Surrogate-model predictions

interface between W (110) and Pd-terminated delafossite-type PdCoO₂ (0001)
functional: ML-r2SCAN+rVV10
remark: this method has passed no lab check, and failed one on pairs that react
reversible work per unit area to separate the interface into two free surfaces: 6.04 J/m2

interface between CoAl (110) and In₂O₃ (110) (bixbyite type)
functional: ML-r2SCAN+rVV10
remark: this method failed a lab check: a work of adhesion's change between two substrates
reversible work per unit area to separate the interface into two free surfaces: 2.06 J/m2

Sn (110) [I4₁/amd]/ZrS₂ (0001) [P3̄m1]
functional: ML-r2SCAN+rVV10
remark: this method failed a lab check: work of separation
work per unit area to separate the interface into two free surfaces: 0.43 J/m2

R-3m Sb(0001) on Im-3m Cs(111)
functional: ML-r2SCAN+rVV10
work per unit area to separate the interface into two free surfaces: 0.55 J/m2

TiSi₂ (021) [Cmcm]/SmSI (0001) [R3̄m]
functional: ML-r2SCAN+rVV10
remark: this method failed a lab check: work of separation
work per unit area to separate the interface into two free surfaces: 0.23 J/m2

Bi (0001) [R3̄m]/Pd₄Se (100) [P4̄2₁c]
functional: ML-r2SCAN+rVV10
work per unit area to separate the interface into two free surfaces: 1.92 J/m2

V (110) [Im3̄m]/ZnRh₂O₄ (110) [Fd3̄m]
functional: ML-r2SCAN+rVV10
remark: this method failed a lab check: work of separation
work per unit area to separate the interface into two free surfaces: 5.37 J/m2

Cu₂SnTe₃ (010) [Imm2]/Ba₂PbO₄ (110) [I4/mmm]
functional: ML-r2SCAN+rVV10
remark: this method failed a lab check: work of separation
work per unit area to separate the interface into two free surfaces: 0.65 J/m2